Compound, Symmetry, Case, Theory, Remark, Result
RbSbSiO₅, Pnma, (121) surface, ML-r2SCAN, -, surface energy 1.1 J/m²
Ti(IO3)4, P-1, "(111) surface, from the bulk band edges", ML-r2SCAN, -, ionization potential 7.3 eV
Li3CrAg3Sb9Br8O16, Amm2, interstitial Li, ML-DD-RSH-CAM, further charges may be stable, transition level above valence band (+1/0) 2.8 eV
TlTiVO6, P312, (0001) surface, ML-r2SCAN, -, ionization potential 7.6 eV
non-crystalline Si₂₂.₄Al₁₀.₃Y₂.₈O₆₄.₅, -, -, ML-r2SCAN, a learned potential made the glass, formation energy -3.0 eV/atom
Mg, Fm3̄m, dilute Mn impurity, ML-r2SCAN, -, heat of solution from its element 0.4 eV
PbFeGeO₅, C2/c, "(110) surface, from the bulk band edges", ML-r2SCAN, -, ionization potential 6.0 eV
HfSe₂O₈, P2₁3, (100) surface, an ML model of the study of adsorption in HSE06+D4 (starting from r2SCAN+rVV10's structures), -, adsorption energy of CO by HSE06+D4 -0.8 eV
Al₃Sc(111)/TiAl-terminated Ti₃AlN(111) stack, -, -, ML-r2SCAN+rVV10, this method failed a lab check, work of separation 3.4 J/m²
Ba₂CaLaTl₂In₂, P3̄, -, ML-r2SCAN, -, predicted band gap 0.0 eV
Er₃Mo₁₀Ru intermetallic, Pmc2₁, -, ML-r2SCAN, -, shear modulus 67 GPa
sodium barium aluminum hydride (NaBaAlH₆), Pnma, -, ML-r2SCAN, -, bulk modulus 34 GPa
Cmc21 Bi2GeO5(110) on F-43m GaAs(110), -, -, ML-r2SCAN+rVV10, this method failed a lab check, work of separation 0.9 J/m²
non-crystalline Zr₂₁.₃Si₅.₇Ge₄Hf₂.₃O₆₆.₇, -, -, ML-r2SCAN+rVV10, a learned potential made the glass, density 5.1 g/cm³
β-Al0.5Ga1.5O3/β-Al1.25In0.5Ga0.25O3 on β-Al1.25In0.25Ga0.5O3(001), -, -, an ML model of a dielectric-dependent hybrid with spin–orbit coupling, this method failed a lab check, hole barrier from the first layer into the second 0.1 eV
HfO₂/largely disordered Zr₃Rh interface, -, -, ML-r2SCAN, a learned potential made the glass, unrelaxed work of separation 3.9 J/m²
NaYP₂Se₆, P1̄, -, ML-HSE06, -, electronic permittivity 5.9
amorphous Sb9Ga21Te35S35, -, -, ML-r2SCAN+rVV10, a learned potential made the glass, formation energy -0.3 eV/atom
yttrium molybdenum nitride (YMo₂N₃), P6̄2m, -, ML-PBEsol, -, shear modulus 149 GPa
titanium aluminum germanide (Ti₂Al₅Ge), Cmmm, (001) surface, ML-RPBE, -, adsorption energy of CH3 by RPBE 0.6 eV
"HfO₂/crystalline TiAuN₂ interface, interfacial oxygen 4.5 nm⁻²", -, -, ML-r2SCAN, a learned potential made the glass, unrelaxed work of separation 3.7 J/m²
non-crystalline Al₁₇.₁Y₁₁Si₉.₉O₆₂, -, -, an ML model of a learned potential, -, density 3.5 g/cm³
SrY₃Ni₄Ag₄Pd₄, P3m1, -, ML-r2SCAN, -, bulk modulus 97 GPa
Cu(001)/NaF(001) stack, -, -, ML-r2SCAN+rVV10 with HSE06 band edges, -, electron barrier 4.0 eV